Machine-learning estimates, not calculations

diamond-cubic carbon, interstitial Ag (Ag_i) diffusion, q = +1 by surrogate HSE -> migration barrier 3.97 eV